Values estimated by a neural network for known or invented materials (not first-principles results).

At the ML-r2SCAN level, SrLiSn3 (space group #107) shows a vibrational free energy (600 K) of -225 meV/atom.